Estimated by a model fitted to DFT

| Formula | Symmetry | System | Theory | Result |
|---|---|---|---|---|
| 4H-SiC | - | diffusion of interstitial Hf, doubly positive | ML-r2SCAN | migration barrier 2.31 eV |
| monoclinic HfO2 | P21/c | Br on O's site next to interstitial Fe | estimated HSE06 | complex binding energy (Br_O⁰ + Fe_i⁰ → (Br_O–Fe_i)⁰, positive if bound) 0.57 eV |